Machine-learning estimates, not calculations

rock-salt MgO, nearest-neighbor pair of a Ti atom occupying a Mg site and Te on the O site by ML-HSE06 (remark: shallow levels aren't counted) → transition level below conduction band (+1/0) 1.65 eV
monoclinic ZrO2 [P21/c], complex of aluminum at a zirconium site and an oxygen interstitial by ML-predicted HSE06 (remark: shallow levels aren't counted) → CBM-referenced depth of ε(0/-1) 3.69 eV
4H-SiC, Au on C's site next to P on Si's site by estimated HSE06 (remark: shallow levels aren't counted) → -1/-2 transition level relative to the CBM (downward) 0.52 eV
α-Al2O3, 1NN complex of the Fe_Al substitutional defect with Li on the Al sublattice by surrogate HSE06 (remark: shallow levels aren't counted) → transition level below conduction band (-1/-2) 5.97 eV
Hf0.5Zr0.5O2 in hafnia's polar orthorhombic form, with Hf and Zr in alternate (001) planes, As atom occupying an O site paired with P at a Zr site by ML-estimated HSE06 (remark: shallow levels aren't counted) → transition level below conduction band (-2/-4) 0.37 eV
bixbyite In2O3, nearest-neighbor pair of interstitial C and S at an O site by estimated HSE06 (remark: shallow levels aren't counted) → transition level below conduction band (+6/+4) 2.1 eV
anatase (TiO2), complex of the Zr_Ti substitutional defect and an extra C atom between lattice sites at nearest-neighbour separation by estimated HSE06 (remark: shallow levels aren't counted) → 0/-1 thermodynamic level below the CBM 0.11 eV
zinc-blende GaAs, Fe on Ga's site next to In on Ga's site by estimated HSE06 (remark: shallow levels aren't counted) → charge transition level (0/-1) below the conduction band minimum 0.83 eV
fluorite CeO2, B_Ce-Ce_i complex by ML-predicted HSE06 (remark: shallow levels aren't counted) → +4/+3 transition level relative to the CBM (downward) 3.03 eV
diamond cubic Si [Fd-3m], Br on Si's site next to Se on Si's site by ML-predicted HSE06 (remark: shallow levels aren't counted) → transition level below conduction band (+3/+2) 0.84 eV
β-Si3N4, Y on Si's site next to interstitial Si by ML-HSE06 (remark: shallow levels aren't counted) → depth of the -1/-2 level below the CBM 0.84 eV
zinc-blende SiGe [F-43m], N_Ge-Ru_Si complex, an ordered alloy by ML-HSE06 (remark: shallow levels aren't counted) → +1/0 thermodynamic level below the CBM 0.45 eV
ZnTe [F-43m], Ti_Zn substitutional defect and Sc at a site normally held by Zn side by side by ML-HSE06 (remark: shallow levels aren't counted) → charge transition level (+2/+1) below the conduction band minimum 1.76 eV
quartz-type GeO2, Na at an interstitial site next to the P-on-Ge substitution by surrogate HSE06 (remark: shallow levels aren't counted) → ε(+2/0) measured down from the conduction band edge 1.69 eV
sinoite (Si2N2O), complex of one Zn atom in place of a host Si atom and the Ag_Si substitutional defect at nearest-neighbour separation by ML-predicted HSE06 (remark: shallow levels aren't counted) → E_C − ε(-4/-5) 2.35 eV
bulk hexagonal BN, nearest-neighbour pair of a vacancy on the B sublattice and an extra Li atom between lattice sites by ML-estimated HSE06 (remark: shallow levels aren't counted) → charge transition level (-1/-2) below the conduction band minimum 2.11 eV
wurtzite GaN, complex of Nb replacing a Ga atom and a vacancy on the Ga site by surrogate HSE06 (remark: shallow levels aren't counted) → CBM-referenced depth of ε(+1/0) 2.2 eV
beta-Ga2O3 [C2/m], complex of a Ga atom occupying an O site and a vacancy on the Ga site by surrogate HSE06 (remark: shallow levels aren't counted) → 0/-2 transition level relative to the CBM (downward) 0.57 eV
α-quartz SiO2 [P3221], Sc_Si substitutional defect and N substituting for O on neighbouring sites by estimated HSE06 (remark: shallow levels aren't counted) → +1/0 thermodynamic level below the CBM 6.05 eV